orthorhombic Hf3TiO8 in Pnnn, orthorhombic
functional: ML-DFT-r2SCAN
electronic permittivity: 5.1

rhombohedral LiSbO3 in R-3, rhombohedral
functional: ML-DFT-r2SCAN
electronic permittivity by r2SCAN: 3.3

triclinic C10H13ClN3O3P in P-1, triclinic
functional: ML-r2SCAN and r2SCAN+rVV10
electronic permittivity: 2.8

trigonal K3YV2O8 in P-3m1, trigonal
functional: ML-DFT-PBEsol
electronic permittivity: 3.4